{"formula": "K(110) in contact with rock salt-type KCl(001)", "xc": "ML-r2SCAN+rVV10", "remark": "this method failed a lab check", "interface separation energy [J m⁻²]": 0.2}
{"formula": "Sn(100) in contact with B-terminated aluminium diboride-type TiB2(0001)", "xc": "ML-r2SCAN+rVV10", "remark": "this method failed a lab check", "interface separation energy [J m⁻²]": 2.3}
{"formula": "Pd(001) on VSi-ended V3Si(001) (A15 structure)", "xc": "ML-r2SCAN+rVV10", "remark": "this method failed a lab check", "interface separation energy [J m⁻²]": 5.0}
{"formula": "TiN(001) in contact with Ti-terminated tetragonal perovskite-type PbTiO3(100)", "xc": "ML-r2SCAN+rVV10", "remark": "this method failed a lab check", "interface separation energy [J m⁻²]": 1.9}
{"formula": "Mg(0001) in contact with Hf-terminated aluminium diboride-type HfB2(0001)", "xc": "ML-r2SCAN+rVV10", "remark": "this method failed a lab check", "interface separation energy [J m⁻²]": 2.7}
{"formula": "Cd(0001) in contact with β-NaFeO2-type LiGaO2(100)", "xc": "ML-r2SCAN+rVV10", "remark": "this method failed a lab check", "interface separation energy [J m⁻²]": 1.2}
{"formula": "Ir(111) in contact with andalusite-type Al2SiO5(001)", "xc": "ML-r2SCAN+rVV10", "remark": "this method failed a lab check", "interface separation energy [J m⁻²]": 1.0}
{"formula": "Ga(010) on CaO(110) (rock salt structure)", "xc": "ML-r2SCAN+rVV10", "remark": "this method failed a lab check", "interface separation energy [J m⁻²]": 1.5}
{"formula": "NiAl(110) in contact with BN(110) (zinc blende type)", "xc": "ML-r2SCAN+rVV10", "remark": "this method failed a lab check", "interface separation energy [J m⁻²]": 1.3}
{"formula": "Cu3Au(111) in contact with HfO2(001) (tetragonal zirconia type)", "xc": "ML-r2SCAN+rVV10", "remark": "this method failed a lab check", "interface separation energy [J m⁻²]": 0.8}
{"formula": "Ir(001) in contact with Si-terminated A15-type V3Si(111)", "xc": "ML-r2SCAN+rVV10", "remark": "this method failed a lab check", "interface separation energy [J m⁻²]": 5.5}
{"formula": "Ta(110) in contact with rock salt-type VN(110)", "xc": "ML-r2SCAN+rVV10", "remark": "this method failed a lab check", "interface separation energy [J m⁻²]": 4.6}
{"formula": "Mg(0001) in contact with caesium chloride-type RuSi(110)", "xc": "ML-r2SCAN+rVV10", "remark": "this method failed a lab check", "interface separation energy [J m⁻²]": 2.2}
{"formula": "Al(111) in contact with rock salt-type NaCl(001)", "xc": "ML-r2SCAN+rVV10", "remark": "this method failed a lab check", "interface separation energy [J m⁻²]": 0.2}
{"formula": "Rh(111) in contact with rock salt-type NbC(001)", "xc": "ML-r2SCAN+rVV10", "remark": "this method failed a lab check", "interface separation energy [J m⁻²]": 3.7}
{"formula": "Sb(0001) in contact with C49-type ZrSi2(001)", "xc": "ML-r2SCAN+rVV10", "remark": "this method failed a lab check", "interface separation energy [J m⁻²]": 0.8}
{"formula": "Pt3Sn(111) in contact with B-type pentoxide-type Ta2O5(100)", "xc": "ML-r2SCAN+rVV10", "remark": "this method failed a lab check", "interface separation energy [J m⁻²]": 0.8}
{"formula": "Co(0001) in contact with Ti-terminated Mn5Si3-type Ti5Si3(10−11)", "xc": "ML-r2SCAN+rVV10", "remark": "this method failed a lab check", "interface separation energy [J m⁻²]": 3.9}
{"formula": "Tl(0001) in contact with orthorhombic perovskite-type LaInO3(010)", "xc": "ML-r2SCAN+rVV10", "remark": "this method failed a lab check", "interface separation energy [J m⁻²]": 1.6}
{"formula": "Na(110) in contact with antifluorite-type Na2O(111)", "xc": "ML-r2SCAN+rVV10", "remark": "this method failed a lab check", "interface separation energy [J m⁻²]": 0.3}
{"formula": "K(110) on AlF3(11−20) (rhombohedral trifluoride structure)", "xc": "ML-r2SCAN+rVV10", "remark": "this method failed a lab check", "interface separation energy [J m⁻²]": 0.5}
{"formula": "Ta(110) in contact with TaN-terminated ε-Fe2N-type Ta2N(10−11)", "xc": "ML-r2SCAN+rVV10", "remark": "this method failed a lab check", "interface separation energy [J m⁻²]": 4.1}
{"formula": "CuPd(110) in contact with Ti-terminated 211 MAX-type Ti2AlN(0001)", "xc": "ML-r2SCAN+rVV10", "remark": "this method failed a lab check", "interface separation energy [J m⁻²]": 5.0}
{"formula": "AgMg(110) on N-ended Ti3AlN(111) (antiperovskite structure)", "xc": "ML-r2SCAN+rVV10", "remark": "this method failed a lab check", "interface separation energy [J m⁻²]": 2.2}